Machine-learning estimates, not calculations

Calculations on diffusing Ta interstitials carrying total charge +3 in wurtzite AlN with surrogate r2SCAN yield a migration energy of 1.71 eV. Calculations on interstitial Ta diffusion in ZnSe in F-43m (zinc-blende, charge +1) with ML-r2SCAN yield an energy barrier for diffusion (excluding formation) of 1.17 eV.